Surrogate-model predictions

{"formula": "monoclinic HfO2", "case": "one P atom in place of a host Hf atom as a nearest neighbour of a single Nb atom replacing Hf", "xc": "ML-HSE06", "remark": "shallow levels aren't counted", "depth of the -2/-4 level below the CBM [eV]": 0.49}